BaCaSi4O10 (P4/ncc), (221) surface, from the bulk band edges / ML-r2SCAN / VBM depth below vacuum 7.02 eV